Estimated by a model fitted to DFT

{"formula": "tetragonal tantalum dioxide (110) on top of cubic silicon (111)", "xc": "surrogate r2SCAN+rVV10", "remark": "this method failed a lab check: work of separation", "work of separation [J m⁻²]": 2.06}
{"formula": "tetragonal lanthanum oxyfluoride (100) on top of orthorhombic calcium zirconate (100)", "xc": "surrogate r2SCAN+rVV10", "work of separation [J m⁻²]": 1.45}
{"formula": "cubic lead (111) on top of hexagonal nickel nitride (10-11)", "xc": "surrogate r2SCAN+rVV10", "work of separation [J m⁻²]": 2.81}
{"formula": "cubic niobium (110) on top of tetragonal silver gallium selenide (103)", "xc": "surrogate r2SCAN+rVV10", "remark": "this method failed a lab check: work of separation", "work of separation [J m⁻²]": 2.69}
{"formula": "tetragonal Mo3B2 (201) on top of cubic strontium sulfide (100)", "xc": "surrogate r2SCAN+rVV10", "remark": "this method failed a lab check: work of separation", "work of separation [J m⁻²]": 1.06}
{"formula": "tetragonal molybdenum disilicide (110) on top of cubic nickel (100)", "xc": "surrogate r2SCAN+rVV10", "work of separation [J m⁻²]": 4.54}
{"formula": "orthorhombic ZrPtGe (001) on top of hexagonal magnesium telluride (10-10)", "xc": "surrogate r2SCAN+rVV10", "remark": "this method failed a lab check: work of separation", "work of separation [J m⁻²]": 1.12}
{"formula": "Fm-3m YP(100) on Pna21 CdP2(100)", "xc": "surrogate r2SCAN+rVV10", "remark": "this method failed a lab check: work of separation", "work of separation [J m⁻²]": 0.66}
{"formula": "P6222 NbGe2(0001) on R-3m RbSmS2(0001)", "xc": "surrogate r2SCAN+rVV10", "remark": "this method failed a lab check: work of separation", "work of separation [J m⁻²]": 0.3}
{"formula": "cubic LaRh2 (111) on top of cubic HoTl (111)", "xc": "surrogate r2SCAN+rVV10", "work of separation [J m⁻²]": 3.08}
{"formula": "P63mc InN(11-20) on Fm-3m PbS(100)", "xc": "surrogate r2SCAN+rVV10", "work of separation [J m⁻²]": 1.74}
{"formula": "tetragonal niobium tetratelluride (111) on top of cubic niobium (110)", "xc": "surrogate r2SCAN+rVV10", "work of separation [J m⁻²]": 2.56}
{"formula": "tetragonal calcium peroxide (001) on top of trigonal silica (10-10)", "xc": "surrogate r2SCAN+rVV10", "work of separation [J m⁻²]": 1.48}
{"formula": "Fm-3m PbTe(100) on F-43m BP(100)", "xc": "surrogate r2SCAN+rVV10", "work of separation [J m⁻²]": 1.55}
{"formula": "hexagonal ZrNi3 (10-10) on top of orthorhombic Cu3Sn (001)", "xc": "surrogate r2SCAN+rVV10", "work of separation [J m⁻²]": 3.52}
{"formula": "cubic titanium carbide (100) on top of hexagonal Pt2Ge (10-10)", "xc": "surrogate r2SCAN+rVV10", "work of separation [J m⁻²]": 3.1}